Machine-learning estimates, not calculations

Within ML-predicted r2SCAN+rVV10, the BeO(101̄0) (wurtzite structure)–CuPd(110) interface (remark: this method failed a lab check: a work of adhesion's change between two substrates) is found to have a work of separation of 0.9 J/m². Within ML-predicted r2SCAN+rVV10, Cu₂CdGeTe₄(001)/Cs₂GeF₆(110) is found to have a work of separation of 0.2 J/m². RuB₂(001)/hexagonal Co(101̄0) was studied in ML-predicted r2SCAN+rVV10, where its work of separation equals 3.1 J/m². Ni₃N(0001)/K₂HgO₂(001) was studied in ML-predicted r2SCAN+rVV10 (remark: this method failed a lab check: work of separation), where its work of separation equals 0.6 J/m². Within ML-predicted r2SCAN+rVV10, LaMg(100)/LaCuOS(102) (remark: this method failed a lab check: work of separation) is found to have a work of separation of 1.6 J/m². Within ML-predicted r2SCAN+rVV10, K₃Bi(0001)/CaCrO₄(110) is found to have a work of separation of 0.7 J/m². Mg(101̄1)/β-Co(100) was studied in ML-predicted r2SCAN+rVV10, where its work of separation equals 2.9 J/m². V₃B₂(110)/ScNbO₄(110) was studied in ML-predicted r2SCAN+rVV10 (remark: this method failed a lab check: work of separation), where its work of separation equals 2.7 J/m². CuBSe₂(110)/Y₂Ti₂O₇(110) was studied in ML-predicted r2SCAN+rVV10, where its work of separation equals 0.4 J/m². Within ML-predicted r2SCAN+rVV10, AgGaS₂(101)/MgBr₂(0001) is found to have a work of separation of 0.2 J/m². PrPt₂(110)/NdPt₂(110) was studied in ML-predicted r2SCAN+rVV10, where its work of separation equals 3.7 J/m². I4/mcm Co2B(211) on Cmcm NiB(111) was studied in ML-predicted r2SCAN+rVV10, where its work of separation equals 4.4 J/m².